Estimated by a model fitted to DFT

When Pm-3m HoTl(100) on Pnma BaI2(001) is calculated with ML-r2SCAN+rVV10 (remark: this method failed a lab check: work of separation), the interface separation energy is 0.8 J/m^2.